Surrogate-model predictions for real and hypothetical materials (not simulated directly)

| Crystal | Space group | System | Functional | Remark | Result |
|---|---|---|---|---|---|
| K2ZnP | R-3m | K on Zn's site, in the growth that favours it most | ML-r2SCAN with HSE06 band edges | further charges may be stable | formation energy with Fermi level in mid gap 1.12 eV |
| La2SiO5 | C2/c | nitrogen on the oxygen site, in the growth environment that most promotes this defect | ML-r2SCAN with HSE06 band edges | further charges may be stable | formation energy with Fermi level in mid gap 1.50 eV |
| MgZn3Ga4HgP4S5 | Cm | sulfur monovacancy, in the growth environment that most promotes this defect | ML-r2SCAN with HSE06 band edges | further charges may be stable | formation energy with Fermi level in mid gap 1.73 eV |
| Be3Nb6ZnCo2O20 | C2/m | chlorine on the oxygen site, in the growth environment that most promotes this defect | ML-r2SCAN with HSE06 band edges | further charges may be stable | formation energy with Fermi level in mid gap 2.17 eV |
| CdIn2SiAs4 | I-42m | indium monovacancy, in the growth environment that most promotes this defect | ML-r2SCAN+rVV10 with HSE06 band edges | further charges may be stable | formation energy with Fermi level in mid gap 2.37 eV |
| PdPtS2 | P42/m | hydrogen in an interstitial position | an ML model of the study of a defect (r2SCAN+rVV10, against HSE06's band edges) | further charges may be stable | defect's formation energy in mid-gap, under the growth that favours it 0.55 eV |
| beta-Ba2TiO4 | - | tellurium on the oxygen site, in the growth environment that most promotes this defect | ML-r2SCAN with HSE06 band edges | further charges may be stable | formation energy with Fermi level in mid gap 2.16 eV |
| ThO2 | P21/c | niobium on the thorium site, in the growth environment that most promotes this defect | ML-r2SCAN with HSE06 band edges | further charges may be stable | formation energy with Fermi level in mid gap 0.89 eV |
| MgTe | P63/mmc | lithium on the magnesium site, in the growth environment that most promotes this defect | ML-r2SCAN+rVV10 with HSE06 band edges | further charges may be stable | formation energy with Fermi level in mid gap 0.03 eV |
| Rb3NdCd6O9 | P-31m | oxygen monovacancy, in the growth environment that most promotes this defect | ML-r2SCAN+rVV10 with HSE06 band edges | further charges may be stable | formation energy with Fermi level in mid gap -0.13 eV |
| CdAgLaSe3 | P21/m | Cd vacancy, in the growth that favours it most | ML-r2SCAN+rVV10 with HSE06 band edges | further charges may be stable | formation energy with Fermi level in mid gap 0.47 eV |
| RaTiN2 | I-42d | native titanium interstitial, in the growth environment that most promotes this defect | ML-r2SCAN with HSE06 band edges | further charges may be stable | formation energy with Fermi level in mid gap 2.37 eV |
| AgInSeS | Cc | nitrogen on the selenium site, in the growth environment that most promotes this defect | ML-r2SCAN with HSE06 band edges | further charges may be stable | formation energy with Fermi level in mid gap 3.61 eV |
| CsNaSe | P4/nmm | Sb on Se's site, in the growth that favours it most | ML-r2SCAN with HSE06 band edges | further charges may be stable | formation energy with Fermi level in mid gap 0.78 eV |
| CuCdGaS3 | Cm | scandium on the copper site, in the growth environment that most promotes this defect | ML-r2SCAN with HSE06 band edges | further charges may be stable | formation energy with Fermi level in mid gap 1.65 eV |
| InB3O6 | R-3 | nitrogen on the oxygen site, in the growth environment that most promotes this defect | ML-r2SCAN with HSE06 band edges | further charges may be stable | formation energy with Fermi level in mid gap 2.78 eV |
| MgZnSn2As4 | I-4 | Al on Sn's site | an ML model of the study of a defect (r2SCAN+rVV10, against HSE06's band edges) | further charges may be stable | defect's formation energy in mid-gap, under the growth that favours it 0.38 eV |
| wurtz-stannite Ag2CdSiS4 | - | sulfur monovacancy, in the growth environment that most promotes this defect | ML-r2SCAN with HSE06 band edges | further charges may be stable | formation energy with Fermi level in mid gap 1.76 eV |
| Sr4Al6O12Te | I-43m | F on O's site | an ML model of the study of a defect (r2SCAN, against HSE06's band edges) | further charges may be stable | defect's formation energy in mid-gap, under the growth that favours it 0.10 eV |
| LaF3 | P63/m | hafnium on the lanthanum site, in the growth environment that most promotes this defect | ML-r2SCAN with HSE06 band edges | further charges may be stable | formation energy with Fermi level in mid gap -1.34 eV |
| Cu2CdGeTe2Se2 | Fmm2 | nickel on the selenium site, in the growth environment that most promotes this defect | ML-r2SCAN+rVV10 with HSE06 band edges | further charges may be stable | formation energy with Fermi level in mid gap 1.79 eV |
| Ga7InAs8 | F-43m | O on As's site, in the growth that favours it most | ML-r2SCAN with HSE06 band edges | further charges may be stable | formation energy with Fermi level in mid gap 2.11 eV |
| CuZn2AlS4 | I-42m | magnesium on the copper site, in the growth environment that most promotes this defect | ML-r2SCAN with HSE06 band edges | further charges may be stable | formation energy with Fermi level in mid gap 0.52 eV |
| MgAl7GaCu7Se16 | P21/c | interstitial Se, in the growth that favours it most | ML-r2SCAN with HSE06 band edges | further charges may be stable | formation energy with Fermi level in mid gap 1.79 eV |